Estimated by a model fitted to DFT

ScGe(001) [Cmcm]/RbAgO(110) [I4/mmm] by ML-estimated r2SCAN+rVV10 (remark: this method failed a lab check: work of separation) => work per unit area to separate the interface into two free surfaces 1.3 J m⁻²